# Neural-network predictions for materials that may not exist

- a-(Ga2O3)0.366(Y2O3)0.26(ZnO)0.374: ML-r2SCAN (remark: a learned potential made the glass) static k value 14.3
- xenotime ErPO4, point defect P_Er: ML-r2SCAN with HSE06 band edges (remark: further charges may be stable; 4f levels left out) transition level ε(+1/0) measured from the VBM 1.62 eV
- Pnma CaTiO3(001) on P-4m2 AlGaAs2(001) [zincblende (100)]: ML-r2SCAN+rVV10 with HSE06 band edges barrier height for holes going from CaTiO3 to AlGaAs2 -3.45 eV
- PuPbF6 (#166), (10-11) facet: ML-r2SCAN+U IP 7.85 eV
- InBO3 (#167), point defect N_O: ML-r2SCAN with HSE06 band edges (remark: further charges may be stable) transition level ε(0/-1) measured from the VBM 2.90 eV
- Cu2V2O7 (#1): ML-r2SCAN+U CBM effective mass 6.9 m₀
- MoNi4/β-Ga2O3 (100): ML-r2SCAN with HSE06 band edges (remark: this method failed a lab check) electron Schottky barrier 0.45 eV
- In2MnCs2S5 (#8): ML-HSE06+D3 estimated band-gap energy 2.80 eV
- R-3m BaSiF6(10-10) on I4/mmm Ba2HfS4(001): ML-r2SCAN+rVV10 with HSE06 band edges barrier height for holes going from BaSiF6 to Ba2HfS4 -5.11 eV
- LaCa3O4 (#12): ML-HSE06 estimated band-gap energy 0.00 eV
- NbTi3Li2N6 (#12), (001) facet: ML-r2SCAN surface energy γ 1.34 J/m2
- Fe (110)/KCl (001): ML-r2SCAN+rVV10 with HSE06 band edges electron Schottky barrier 2.33 eV
- CuSe (#186), Cu_i diffusion, ion charge: 2, path: the easiest: ML-r2SCAN on a learned potential's paths migration energy barrier 0.15 eV
- Ca (111)/α-cristobalite-structured SiO2 (101): ML-r2SCAN+rVV10 (remark: this method failed a lab check) W_sep 0.45 J/m2
- WCuCs3S5 (#11): ML-r2SCAN ε_inf 3.94
- PtSn2/CdZnTe2 (001): ML-r2SCAN with HSE06 band edges (remark: this method failed a lab check) electron Schottky barrier 0.71 eV
- Mg5OS4 (#119): ML-r2SCAN (remark: without LO-TO splitting) top zone-centre optical mode 498 cm⁻¹
- β-Ga2O3/β-AlGaO3 on β-Al0.25Ga1.75O3(−201): an ML model of a dielectric-dependent hybrid + spin-orbit coupling (remark: this method failed a lab check) barrier height for electrons going from β-Ga2O3 to β-AlGaO3 0.85 eV
- B (#166), point defect Sn_B: ML-r2SCAN with HSE06 band edges (remark: further charges may be stable) transition level ε(+1/0) measured from the VBM 1.20 eV
- a-Si0.71Al0.29O0.64N0.81: ML-r2SCAN+rVV10 (remark: a learned potential made the glass) elastic modulus (E) 184 GPa
- In2Mn2O7 (R3m), Mn vacancy: ML-r2SCAN with HSE06 band edges (remark: further charges may be stable) transition level ε(+1/0) measured from the VBM 1.29 eV
- amorphous SiO2/HfO2 interface modified by an oxide layer of 50 at.% Dy and 50 at.% Nd on a cation basis: ML-r2SCAN (remark: a learned potential made the glass; this method failed a lab check; the HfO2 is largely crystalline) ΔVth -0.495 V
- monolayer h-BN on Ir(111): ML-r2SCAN+rVV10 with HSE06 band edges (remark: this method failed a lab check) electron Schottky barrier 3.76 eV
- AlMg2LiTe4 (#82), (100) facet: ML-r2SCAN+D4 IP 5.66 eV
- Cr (#229), Ag at infinite dilution: ML-r2SCAN solution energy relative to the elemental solute 1.91 eV
- ScYO3 (#73), point defect Mg_Sc, under the most favorable growth conditions for the defect: ML-r2SCAN with HSE06 band edges (remark: further charges may be stable) energy of defect formation with the Fermi level at the gap centre -0.04 eV
- CaSr2P2 (#72), point defect Mn_Ca: ML-r2SCAN+rVV10 with HSE06 band edges (remark: further charges may be stable) transition level ε(0/-1) measured from the VBM 1.55 eV
- Ga3MgSc (#107): ML-r2SCAN formation energy from the elements -0.36 eV/atom
- Ag0.5K0.5NbO3/NaSb0.75Ta0.25O3 interface, (001) orientation, at the in-plane lattice constant of SrTiO3: an ML model of a dielectric-dependent hybrid + spin-orbit coupling (remark: this method failed a lab check) barrier height for holes going from K0.5Ag0.5NbO3 to NaTa0.25Sb0.75O3 1.21 eV
- Hg2VO4 (P21/c): ML-r2SCAN+U and HSE06 ε_inf 4.95
- amorphous Si74P26 oxynitride with 65% N: ML-r2SCAN (remark: a learned potential made the glass) static k value 7.05
- ZrC/F-terminated diamond (111): ML-r2SCAN with HSE06 band edges (remark: this method failed a lab check) electron Schottky barrier 1.43 eV